amorphous silicon scandium strontium oxynitride (Si₀.₆₄Sc₀.₁₉Sr₀.₁₇O₁.₂₄N₀.₃₃) by an ML model of a learned potential → mass density 3.1 g/cm3
amorphous magnesium silicon strontium oxynitride (Mg₀.₄₇Si₀.₄₆Sr₀.₀₇O₁.₃₃₂N₀.₀₈₅) by an ML model of a learned potential → mass density 2.9 g/cm3